Machine-learning estimates, not calculations

P6/mmm YB2(10-11) on P42/mnm SnO2(110) was studied in estimated r2SCAN+rVV10 (remark: this method failed a lab check: work of separation), where its work of separation equals 2.3 J/m². Within estimated r2SCAN+rVV10, a Mg(0001)/rhenium diboride-structured ReB2(11−20) stack (remark: this method has passed no lab check, and failed one on pairs that react) is found to have a work of separation of 3 J/m². Cu3Sn(001) on Os(0001) was studied in estimated r2SCAN+rVV10, where its work of separation equals 3.5 J/m². Within estimated r2SCAN+rVV10, Ru(10-10) on TiSb2(101) is found to have a work of separation of 3.6 J/m². YAg(110) on cubic ZrO2(110) was studied in estimated r2SCAN+rVV10 (remark: this method failed a lab check: work of separation), where its work of separation equals 2.8 J/m². Within estimated r2SCAN+rVV10, NdCd(110) on HgCdTe2(100) [zincblende (110)] (remark: this method failed a lab check: work of separation) is found to have a work of separation of 1.5 J/m². Within estimated r2SCAN+rVV10, LaRh(010) on Cr(110) is found to have a work of separation of 2.6 J/m². P4/nmm InBi(001) on Fm-3m Ni(110) was studied in estimated r2SCAN+rVV10, where its work of separation equals 2.4 J/m². TiSe2(0001) on BaAgSb(10-12) was studied in estimated r2SCAN+rVV10 (remark: this method failed a lab check: work of separation), where its work of separation equals 0.8 J/m². Within estimated r2SCAN+rVV10, TaNi2(110) on MnIr(112) is found to have a work of separation of 4.4 J/m². Within estimated r2SCAN+rVV10, Zr(10-11) on Os(0001) is found to have a work of separation of 5.1 J/m². TaNi3(100) on Mo2GaC(0001) was studied in estimated r2SCAN+rVV10, where its work of separation equals 5.3 J/m². a Ca(111)/rock salt-structured BaO(110) stack was studied in estimated r2SCAN+rVV10 (remark: this method failed a lab check: a work of adhesion's change between two substrates), where its work of separation equals 1.1 J/m². Within estimated r2SCAN+rVV10, Ti(0001) on Ba3SnO(110) is found to have a work of separation of 1.4 J/m². fcc Co(110) on ZnSe(110) was studied in estimated r2SCAN+rVV10 (remark: this method failed a lab check: work of separation), where its work of separation equals 1.6 J/m². Within estimated r2SCAN+rVV10, MoB(001) on HfN(100) is found to have a work of separation of 4 J/m². TmMg(110) on ErMg(111) was studied in estimated r2SCAN+rVV10, where its work of separation equals 2.1 J/m². Within estimated r2SCAN+rVV10, Pm-3m PdCu3(110) on Pm-3m LaZn(100) is found to have a work of separation of 3.4 J/m². Within estimated r2SCAN+rVV10, Pm-3m CsCl(100) on P4/nmm SrHBr(001) is found to have a work of separation of 0.4 J/m². Within estimated r2SCAN+rVV10, SrNbO3(010) on SiGe(110) (remark: this method failed a lab check: work of separation) is found to have a work of separation of 1.6 J/m². Ni2Ge(001) on Mg2PN3(100) was studied in estimated r2SCAN+rVV10 (remark: this method failed a lab check: work of separation), where its work of separation equals 1.7 J/m². Within estimated r2SCAN+rVV10, Pm-3m SrHg(100) on P63/mcm Hf5Si3(10-10) is found to have a work of separation of 2.3 J/m². Within estimated r2SCAN+rVV10, a Pb(111)/GeO2(101) (rutile type) stack (remark: this method failed a lab check: a work of adhesion's change between two substrates) is found to have a work of separation of 0.7 J/m². Within estimated r2SCAN+rVV10, P63/mmc Be(0001) on P63/mmc MnAs(10-10) is found to have a work of separation of 1.7 J/m². I-42d ZnGeP2(100) on R-3m Ba3P2O8(01-15) was studied in estimated r2SCAN+rVV10, where its work of separation equals 0.6 J/m². Within estimated r2SCAN+rVV10, ScGe2(010) on RuAl(100) is found to have a work of separation of 5.1 J/m². Within estimated r2SCAN+rVV10, Im-3m Li(110) on Pm-3m YZn(110) is found to have a work of separation of 1.5 J/m². Within estimated r2SCAN+rVV10, CdZnTe2(100) [zincblende (110)] on CoF2(100) is found to have a work of separation of 0.6 J/m². Within estimated r2SCAN+rVV10, NdCd(110) on TaSi2(10-10) is found to have a work of separation of 2.8 J/m². Within estimated r2SCAN+rVV10, TbVO4(100) on Hf2N2S(0001) is found to have a work of separation of 1.2 J/m². P-3m1 Sm2O2Se(01-11) on I4/mmm Rb2HgO2(101) was studied in estimated r2SCAN+rVV10, where its work of separation equals 0.4 J/m². Fm-3m TbTe(100) on Pm-3m TmIn3(110) was studied in estimated r2SCAN+rVV10, where its work of separation equals 1.1 J/m².